Estimates for ideal, clean interfaces

compound & method & remark & W_sep [J/m²] \\
\hline
Pm-3m MgAg(111) on P63mc CdBr2(0001) [4H polytype] & estimated r²SCAN+rVV10 & this method failed a lab check: work of separation & 0.33 \\
Fd-3m NdPt2(111) on P-62m Pd2Si(0001) & estimated r²SCAN+rVV10 & - & 3.1 \\